Estimated by a model fitted to DFT

Formula & Space group & Case & Theory & Binding energy (positive if they attract) (Fermi level at the valence band's top) [eV] \\
\hline
alpha-quartz SiO$_{2}$ & P3$_{2}$21, trigonal & complex formed by interstitial nitrogen and carbon incorporated on the silicon sublattice (N$_\text{i}$–C$_\text{Si}$) & ML-HSE06 hybrid DFT & 1.08 \\